Approximate values: calculated results with some random noise added.

Modelling the Sb(0001)/single-layer GaS junction with approximate r²SCAN+rVV10, one finds that the unrelaxed work of separation W_sep is about 0.61 J/m².
Note that the approximate r²SCAN+rVV10 unrelaxed work of separation W_sep for the TaSe2/single-layer PtS2 junction is about 0.94 J/m².
Approximate r²SCAN+rVV10 puts the unrelaxed work of separation W_sep for the Ir(111)/single-layer h-BN junction at about 0.3 J/m².
Using approximate r²SCAN+rVV10, we find that the unrelaxed work of separation W_sep for the CoSi2(110)/single-layer PbI2 junction is about 0.36 J/m².
